Surrogate-model predictions

- SrHCl(001) [P4/nmm]/InSb(100) [F-43m] interface: estimated r²SCAN+rVV10 ideal work of separation 0.2 J/m²
- CuZn(110) on top of rutile-structured SnO2(101): estimated r²SCAN+rVV10 (remark: this method failed a lab check: a work of adhesion's change between two substrates) ideal work of separation 1.78 J/m²
- Mg2Sn(111) [Fm-3m]/Sb2Se3(100) [Pnma] interface: estimated r²SCAN+rVV10 ideal work of separation 0.51 J/m²
- BiInO3(010) [Pna2_1]/NaErS2(10-14) [R-3m] interface: estimated r²SCAN+rVV10 ideal work of separation 0.87 J/m²